{"compound": "PdW", "space_group": "P2_1/m", "method": "ML-DFT (r2SCAN)", "sunlight absorbed by an opaque piece [%]": 37.1}
{"compound": "CaIn2Bi2", "space_group": "P63/mmc", "method": "ML-r²SCAN+rVV10", "interband ε2 (3 eV)": 23.9}